- Fd-3m MgSc2S4(110) on P63/mmc InGaO3(11-20): ML-r2SCAN+rVV10 with HSE06 band edges ΔEv (MgSc2S4 relative to InGaO3) 1.47 eV
- Fm-3m Na2O(110) on P42/mnm SnO2(100): ML-r2SCAN+rVV10 with HSE06 band edges ΔEv (Na2O relative to SnO2) 1.55 eV